In place of calculations or measurements, all entries below give a machine-learned model's estimate of what the named method would yield. Some random noise has been added.

For the binding energy Eb (neutral pair from neutral constituents, > 0 is attractive) of the Hf–Mn complex (Hf_N–Mn_N) in sinoite (Si2N2O), ML-predicted DFT-HSE06 yields 1.14 eV.
What does ML-predicted r2SCAN+rVV10 give for the interfacial work of separation (both surfaces relaxed, impurity retained by the one that binds it more strongly) of the Tl(0001)/CrB-structured NbB(111) interface with Mn at a coverage of 0.75 ML (remark: this method has passed no lab check, and failed one on pairs that react)? 2.1 J/m^2.
For the Sc–vacancy complex (Sc_i–Va_C) in zinc-blende carborundum, the ML-predicted DFT-HSE06 binding energy (positive if they attract) (between neutral defects) is 3.36 eV.
When Pt(001) on delafossite-structured PdCoO2(01-12) with 11.6 atoms of C per square nanometre trapped beneath the film (remark: not checked against measurements) is treated with ML-predicted DFT-r2SCAN, the work of separation after relaxation is 1.7 J/m^2.
ML-predicted r2SCAN+rVV10 predicts the work of separation (relaxed separated slabs minus the joined interface, per unit area, with the impurity on its preferred side) for a layer of NiAl(110) on a substrate of α-MoB-structured WB(112) with 1.2e15 atoms/cm² of Si sandwiched between them (remark: this method has passed no lab check, and failed one on pairs that react) to be 2.4 J/m^2.
Going by ML-predicted DFT-HSE06, the association energy (positive = bound) for neutral defects for a bromine–cobalt defect pair (Br_Ge–Co_i) in zinc-blende SiGe (compositionally ordered alloy) should be 1.8 eV.
Estimated relaxed work of separation (impurity left on the energetically preferred surface) for Ru(0001) deposited over a sheet density of 1.3e15 C atoms per cm² on CuAl2-structured Ni2B(101) (remark: this method has passed no lab check, and failed one on pairs that react) (ML-predicted r2SCAN+rVV10): 4.0 J/m^2.
When an overlayer of Au(001) on rutile-structured IrO2(110) with 8.8 atoms of P per square nanometre at the buried interface (remark: not checked against measurements) is treated with ML-predicted DFT-r2SCAN, the work of separation is about 1.3 J/m^2.
Checked the ML-predicted r2SCAN+rVV10 relaxed work of adhesion for Al(001) on Ga2O3(010) (β-gallia type) with 10.2 atoms of F per square nanometre trapped beneath the film (remark: this method failed a lab check: a work of adhesion's change between two substrates) and got 1.9 J/m^2.
